rhombohedral N1 O3 Se4 Ti8 in #166 by ML-r2SCAN -> reflectance (650 nm) 57.3 %
Li2NaCuS2 in Ibam by ML-r2SCAN shifted to the HSE06 gap -> efficiency of an ideal solar cell 0.5 μm thick by direct absorption 0.9 %
monoclinic Ga5 Sc4 Y6 Zr5 in #10 by ML-r2SCAN -> wavelength (dip in reflectance) 481 nm
tetragonal ordered CuIn<sub>0.5</sub>Al<sub>0.5</sub>Te<sub>2</sub> in #121 by ML-r2SCAN+rVV10 and r2SCAN -> electron polaron mass 0.146 m_e
tetragonal Al1 Cu2 Ge1 Pd2 Ti2 in #99 by ML-r2SCAN -> interband ε2 (1 eV) 32.2
monoclinic ordered Sn<sub>0.5</sub>Si<sub>0.5</sub>Se<sub>2</sub> in #10 by ML-r2SCAN+rVV10 -> widest phonon gap 26 cm-1
triclinic Bi2 Ni1 in #2 by ML-r2SCAN+rVV10 -> net magnetic moment 0.000 μB per atom
Ta3Nb4W in P4/mmm by ML-r2SCAN -> interband ε2 (1 eV) 8.8